Read every value below as a machine-learned estimate of what the stated method would give, not as a calculation or measurement. Some random noise has been added.

The relaxed adhesion energy (work per area to split the interface, minimized over which surface keeps the impurity) that ML-DFT (r2SCAN) assigns to Ta(110) on C54-type TiSi2(010) with 8.4 O atoms per square nanometre where the two meet (remark: not checked against measurements) is 1.6 J/m^2.
Estimated interstitial binding energy (relative to the existing neutral cluster and a distant neutral interstitial, positive if bound) for the F interstitial bound to a monovacancy with one Te substituted in its first shell in diamond cubic Si (Fd-3m) (ML-hybrid DFT (HSE06)): 2.80 eV.
Q: What is the ML-DFT (r2SCAN) work of separation after relaxation for the Nb(110)/MgTiO3(10-14) stack with 10.7 atoms of Mn per square nanometre between the layers (remark: not checked against measurements)? A: about 1.68 J/m^2.
ML-hybrid DFT (HSE06) puts the binding energy of the added interstitial for interstitial W bound to a complex of one vacancy and one Zn on adjoining lattice sites in germanium (Ge) (remark: all defects neutral) at 2.5 eV.
The ML-hybrid DFT (HSE06) binding energy (positive if they attract) (between neutral defects) for Nb substituting for W paired with a Cr interstitial (Nb(W)–Cr(i)) in 2H-tungsten disulfide is 1.4 eV.
When silicon-site manganese adjacent to silicon-site tantalum in zinc blende Si0.5Ge0.5 (atomically ordered alloy) is treated with ML-hybrid DFT (HSE06), the binding energy (positive if they attract) (between neutral defects) is 1.41 eV.
At the ML-hybrid DFT (HSE06) level, the complex binding energy (neutral defects, positive = bound) for the complex formed by a substitutional chromium impurity at the hafnium site and silver at an interstitial site in m-HfO2 is 4.89 eV.
Modelling one O atom in an interstitial position placed at the Hf-on-Si(001) interface (remark: an idealized interface) with ML-DFT (r2SCAN), one finds that the dopant segregation energy (positive if the dopant prefers the semiconductor interior to every interface site) is -2.5 eV.
In ML-hybrid DFT (HSE06), the binding energy of the complex (neutral defects, > 0 is attractive) associated with the P–Co complex (P_O–Co_Hf) in ferroelectric orthorhombic hafnium(IV) oxide is about 3.89 eV.
ML-hybrid DFT (HSE06) | a complex of the Al interstitial and the F interstitial (Alᵢ–Fᵢ) in tetragonal zirconium silicate (I4₁/amd) | complex binding energy (neutral defects, > 0 is attractive) | about 6.1 eV
Going by ML-DFT (r2SCAN), the dopant segregation energy (best interface site relative to the semiconductor interior, negative if the interface is preferred) for Zn substituting for Si at the interface of NbO (relaxed from COD 1010410) on Si(111) (remark: an idealized interface) should be -1.8 eV.
Next is the vacancy-centred Ga2SbV cluster in α-Ge (remark: all defects neutral), where ML-hybrid DFT (HSE06) puts the total vacancy-dopant binding energy at about 2.7 eV.
